Surrogate-model predictions for known or invented materials (not simulated directly).

- SrSnO3/Ba0.5Sr0.5ZrO3 on SrTiO3(001): an ML model of a dielectric-dependent hybrid+SOC (remark: this method failed a lab check) hole barrier from the first layer into the second -0.34 eV
- YH2–α-Ga2O3 (0001) interface: ML-r²SCAN interface energy -4.36 J/m²
- HgGaSbTe (space group R3m), interstitial H atom (H_i): an ML model of the study of a defect (r2SCAN+rVV10, against HSE06's band edges) (remark: further charges may be stable) defect's formation energy in mid-gap, under the growth that favours it 1.41 eV
- monolayer ZrNCl on Td-WTe2: ML-r2SCAN+rVV10 unrelaxed work of separation 0.22 J/m²
- C12H10Hg (space group C222_1), (0 1 1) face: ML-r2SCAN+rVV10 ionization potential 5.81 eV
- Ga4SiC4 (space group P63mc), (0001) surface: ML-r²SCAN surface energy 1.07 J/m2
- melt-quenched amorphous Fe39Co32B18Hf11: ML-r²SCAN (remark: a learned potential made the glass) formation energy -0.05 eV/atom
- Re3Ir/a-Al2O3: ML-r²SCAN (remark: a learned potential made the glass; this method failed a lab check) effective work function 4.50 eV